Properties predicted by machine learning for materials that may not exist.

Compound	Symmetry	Method	Real part of the refractive index
RbMnN (rubidium manganese nitride)	P4/nmm, No. 129	ML-HSE06	2.4
CaAgMn(PO4)2(O2)	P-1	ML-HSE06	2.1